Properties predicted by machine learning for real and hypothetical materials (not first-principles results):

| compound | space group | method | remark | result |
|---|---|---|---|---|
| LaAl0.25Sc0.75O3/BaHf0.25Sn0.75O3 heterostructure, coherently strained to (001)-oriented BiScO3 | - | an ML model of a dielectric-dependent hybrid + spin-orbit coupling | this method failed a lab check | electron barrier from the first layer into the second -2.04 eV |
| Zn2CoVO6 | C2/c | ML-r2SCAN+U | - | energy of formation -1.77 eV/atom |